Machine-learning estimates, not calculations

R-3 CaSnF6(01-12) on P21 HfZrO4(102) [ferroelectric hafnia (210)] was studied in surrogate r2SCAN+rVV10, where its work of separation equals 1 J/m².
orthorhombic Ga(001) on a tetragonal Y2BiO2(001) substrate was studied in surrogate r2SCAN+rVV10, where its work of separation equals 2.3 J/m².
the Pt3Sn(111)–TaSi2(10−11) interface was studied in surrogate r2SCAN+rVV10 (remark: this method has passed no lab check, and failed one on pairs that react), where its work of separation equals 3.5 J/m².
orthorhombic ScSi(010) on a tetragonal Ta2Si(211) substrate was studied in surrogate r2SCAN+rVV10, where its work of separation equals 3 J/m².